Approximate values from a learned model

Calculations on Ag$_2$WO$_4$ in I$\bar{4}$2m with ML-GW (G₀W₀@r²SCAN) yield an estimated energy gap of 3.3 eV. With ML-r²SCAN, we obtain for LiSr$_3$CeMgCd$_4$As$_7$ in R3m an ε$_∞$ (r2SCAN) of 12.